At the ML-r²SCAN+rVV10 level, Lu$_{5}$GeS$_{4}$ [I4/m, tetragonal] shows a modulus of elasticity in tension of 161 GPa.